Estimates, from a fitted model

For each compound: ML-estimated atomic volume [Å³]; ML-estimated total thermal conductivity [W/(m K)]; ML-estimated shear modulus μ [GPa]; ML-estimated incompressibility [GPa]
Nd2Mg2O5 12.39 3.2 84 141
Er3F5O10Pb2Pd3 12.75 2.2 47.7 130
Li2MgRu 15.98 40 22.6 46.7
potassium magnesium phosphate (KMgPO4) 14.01 2.1 30.2 52
OH4KF3 10.79 1.2 8.9 18.3
Ca3Si2N2 18.45 14 46.4 75
MgC12Cl2N4 15.55 5.8 11.8 19.9
Te4Pt0.09Pd8.91 17.69 9 25.8 125
ITa6 19.50 9 54 122
ZnH6Si4PN2F6 13.41 1.6 9.1 14.4
YHf2 25.6 14 37.5 74
monoclinic Cd2TeMoO7 (P2_1) 14.80 1.2 22.0 48.0
Rb3Ag3W2O6F6 16.46 0.64 13.4 44.7
Mn2Te2Pt3 19.26 5.6 23.4 94
Nb4.7Ta0.3P7O30 14.25 4.7 42.6 58
CsAgTe 36.7 0.75 12.3 21.9